## InSb3S6 in R3m, rhombohedral, (11-20) facet
ML-r²SCAN+rVV10 results
ionization potential: 5.54 eV